HfTi9N9 (110) surface (P-1) by ML-r2SCAN meta-GGA => γ_surf 1.86 J/m2
BaGaSiH (P3m1), (11-20) surface by ML-r2SCAN+rVV10 => γ_surf 0.94 J/m2
CaPdIn2Te4 (110) surface (I-42m) by ML-r2SCAN meta-GGA => γ_surf 0.25 J/m2
Mg2Bi9Pt2O6 (Im-3m), (100) surface by ML-r2SCAN meta-GGA => γ_surf 0.28 J/m2